Output of a DFT surrogate for known or invented materials (not first-principles results)

We ran ML-r2SCAN+rVV10 on WSSe monolayer (Se side down) contacted by NiSi2(111) and found that its unrelaxed work of separation is 0.36 J/m².

We ran ML-r2SCAN meta-GGA on iron-tungsten-molybdenum-boron glass (73 at.% Fe, 8 at.% W, 6 at.% Mo and 13 at.% B) (remark: a learned potential made the glass) and found that its density is 8.97 g/cm³.

We ran ML-r2SCAN meta-GGA on amorphous Si34.3Zr4Sr1.6O24N36.1 (remark: a learned potential made the glass) and found that its static dielectric constant is 8.6.

When neutral V_{Mg} in HgMg3Se4 (space group P-43m) (Mg-rich conditions) is calculated with ML-r2SCAN meta-GGA, the defect formation energy is 5.22 eV.

When Ni3Ta2S8(110) (space group Pbam) (from the bulk band edges) is calculated with ML-HSE06 hybrid DFT, the ionization energy is 6.05 eV.

When Al vacancy in Mg3Al2In3AsP6 (space group R-3) (in the growth that favours it most) is calculated with ML-r2SCAN with HSE06 band edges (remark: further charges may be stable), the formation energy with Fermi level in mid gap is 2.42 eV.

When the Yb(110)/ZnAl2Te4(100) interface is calculated with ML-r2SCAN+rVV10 (remark: this method failed a lab check), the work of separation is 1.52 J/m².

When BiNd2Sb(10-14) (space group R-3m) is calculated with ML-r2SCAN+rVV10, the work function is 4.00 eV.

When Hf2ScAgS6 (space group P-31m) is calculated with ML-r2SCAN+rVV10, the mean lattice thermal conductivity with one isotope of each element at 300 K by the Boltzmann equation in r2SCAN is 1.65 W/(m K).

We ran ML-r2SCAN+rVV10 with HSE06 band edges on the Au(001)/MgF2(101) (rutile type) interface and found that its electron barrier is 3.82 eV.

We ran ML-r2SCAN+rVV10 on Sr6As2NTe (space group P21/c) and found that its predicted band gap is 0.00 eV.

When In3PdBa3 (space group C2/m) is calculated with ML-r2SCAN meta-GGA, the predicted band gap is 0.00 eV.

When AlSr3Cs3P4 (space group C2) is calculated with ML-HSE06 hybrid DFT, the electronic permittivity is 5.56.

When a Sn1−xGex (x = 0.28125)/Si1−xGex (x = 0.53125) heterostructure, coherently strained to (001)-oriented Si0.75Ge0.25 is calculated with ML-HSE06+SOC (remark: this method failed a lab check), the electron barrier from the first layer into the second is 0.06 eV.

We ran ML-r2SCAN+rVV10 on HfMnBa2S5 (space group P-4) and found that its energy of formation is -1.95 eV/atom.

We ran ML-r2SCAN+rVV10 on CeCs2PBr3Cl8 (space group C2) and found that its predicted band gap is 1.23 eV.

We ran ML-r2SCAN meta-GGA on Rh3Sn on top of a-Al2O3, interfacial oxygen 4.5 nm⁻² (remark: a learned potential made the glass) and found that its unrelaxed work of separation is 2.02 J/m².

When KNa2BiO3 (space group P1) is calculated with ML-r2SCAN+rVV10 (remark: without LO-TO splitting), the top optical phonon is 599 cm-1.

When a ZnSe/Al0.25Ga0.75As0.5625Sb0.4375 heterostructure, coherently strained to (110)-oriented GaAs is calculated with ML-HSE06+SOC (remark: this method failed a lab check), the hole barrier from the first layer into the second is -1.51 eV.

When an In0.3125Al0.6875P0.875Sb0.125/MgS1−xSex (x = 0.125) heterostructure, coherently strained to (001)-oriented GaAs0.9375P0.0625 is calculated with ML-HSE06+SOC (remark: this method failed a lab check), the electron barrier from the first layer into the second is 0.31 eV.

We ran ML-r2SCAN+rVV10 on La2BaTe4 (space group I-42d) and found that its mean lattice thermal conductivity with one isotope of each element at 300 K by the Boltzmann equation in r2SCAN is 1.15 W/(m K).

When Ni2MgGe (space group P63/mmc) is calculated with ML-r2SCAN meta-GGA, the energy of formation is -0.29 eV/atom.

When LaNiSb (space group R3) is calculated with ML-r2SCAN meta-GGA, the electronic permittivity by r2SCAN is 20.8.

We ran ML-r2SCAN meta-GGA on RuSi on top of a-Al2O3 (remark: a learned potential made the glass) and found that its unrelaxed work of separation is 1.12 J/m².